Estimates, from a fitted model

For each compound: ML-estimated melting point [K]; ML-estimated bulk modulus K [GPa]; ML-estimated shear modulus [gigapascals]; ML-estimated volume per atom [Å³]; ML-estimated formation enthalpy [eV/atom]
MgNa2Re2S8Se: 900, 30.4, 15, 22.7, -0.75
CuS5Sn2: 1046, 57, 26, 21.0, -0.50
FeGa4: 879, 95, 64, 16.35, -0.17
Cl8OTa2: 505, 14.8, 9, 25.6, -1.66
NbNi2: 1704, 202, 78, 13.07, -0.23
Fd-3m HfNb2: 2145, 143, 28, 19.53, -0.05
BiCl15K8Mn2: 789, 19.7, 9, 28.8, -1.89
GeS3Si: 877, 20.0, 14, 23.2, -0.60
C10N19RbSeSm6: 1324, 69, 30, 15.41, -0.77
Hf0.828Zr0.092Se: 2164, 120, 65, 19.93, -1.34
MoO6SeZn: 902, 51, 26, 13.13, -1.56
P2/c GeS3Sr: 1192, 35.5, 19, 24.8, -1.31
Cd2Na: 669, 29.2, 13, 24.4, -0.12
RbCdI3: 664, 14.9, 7.0, 39.9, -1.13
BaIn2SnS6: 1213, 37.5, 20, 24.9, -1.06
Pna21 Br3OV: 398, 10.7, 6.1, 26.9, -1.22